Estimated by a model fitted to DFT

| Compound | Method | Remark | Interface separation energy [J/m2] |
|---|---|---|---|
| Pm-3m YB6(110) on P4mm BaTiO3(100) | surrogate r2SCAN+rVV10 | this method failed a lab check: work of separation | 2.18 |
| cubic Ir(111)/SiO<sub>2</sub>(110) (I-42d) interface | surrogate r2SCAN+rVV10 | this method failed a lab check: work of separation | 1.79 |
| tetragonal ScVO<sub>4</sub>(101)/tetragonal BAsO<sub>4</sub>(100) interface | surrogate r2SCAN+rVV10 | - | 0.5 |
| Fm-3m LaMg3(111) on P-1 Ca2V2O7(100) | surrogate r2SCAN+rVV10 | this method failed a lab check: work of separation | 1.73 |